Estimates for ideal, clean interfaces

estimated r²SCAN+rVV10 predicts that Pnma Nb₂C(100) deposited on R-3c Ni₃C(01-12) has a W_sep of 4.52 J/m^2. estimated r²SCAN+rVV10 gives Cmcm ScGe(111) deposited on Pnma Ru₂Si(010) a W_sep of 3.22 J/m^2. estimated r²SCAN+rVV10 predicts that a film of Au(001) on ZrN(110) (rock salt type) (remark: this method has passed no lab check, and failed one on pairs that react) has a W_sep of 2.74 J/m^2. estimated r²SCAN+rVV10 gives P63/mmc Ru(0001) on R3m NiS(11-20) a W_sep of 2.92 J/m^2. estimated r²SCAN+rVV10 gives Fd-3m SrPd₂(100) deposited on Pm-3m PaIr₃(100) a W_sep of 3.32 J/m^2. estimated r²SCAN+rVV10 gives P6/mmm YCu₅(10-10) deposited on I4/mmm Pt₂Si(101) a W_sep of 3.28 J/m^2. estimated r²SCAN+rVV10 gives a film of Co(0001) on YB₆(111) (calcium hexaboride type) (remark: this method has passed no lab check, and failed one on pairs that react) a W_sep of 3.02 J/m^2. estimated r²SCAN+rVV10 predicts that P63/mmc C(0001) on I-42d AgGaTe2(110) (remark: this method failed a lab check: work of separation) has a W_sep of 0.21 J/m^2. estimated r²SCAN+rVV10 predicts that P6₃/mmc Ti₂AlN(0001) deposited on P-3m1 Ni₂In₃(01-11) has a W_sep of 3.33 J/m^2. estimated r²SCAN+rVV10 predicts that a film of Cu(111) on V-terminated SrVO₃(001) (cubic perovskite type) (remark: this method has passed no lab check, and failed one on pairs that react) has a W_sep of 1.31 J/m^2. estimated r²SCAN+rVV10 gives P-4m2 HgCdTe₂(001) [zincblende (100)] deposited on Fm-3m KH(100) a W_sep of 0.45 J/m^2. estimated r²SCAN+rVV10 predicts that P2₁/c TaON(100) deposited on P2/c ScNbO₄(010) has a W_sep of 1.83 J/m^2.